A fitted model's guesses for known or invented materials.

Compound  Symmetry  Theory  Result
cubic Ca4IrTe3  I-43m  ML-r²SCAN+rVV10  magnetisation 0.018 T
tetragonal Mn2NbGe  I4/mmm  ML-r2SCAN  unscreened plasma energy of free electrons 3.20 eV